Estimated by a model fitted to DFT

With ML-estimated r2SCAN+rVV10, we obtain for Fm-3m NbC(100) on Pm-3m TiTc(110) a work of separation of 3.85 J/m².

With ML-estimated r2SCAN+rVV10, we obtain for Sc5Si3(0001) [P6_3/mcm] on a Pt2B(0001) [P6_3/mmc] substrate a work of separation of 3.75 J/m².